# A fitted model's guesses (not first-principles results)

a-Fe₇₉Al₁₂Zr₉ by ML-r²SCAN (remark: a learned potential made the glass; the modulus is about 15% above a fully relaxed glass's) -> modulus of elasticity 131 GPa
LiF2 in Pbcn by ML-r2SCAN+rVV10 (remark: without LO-TO splitting) -> ω_max(Γ) 600 cm-1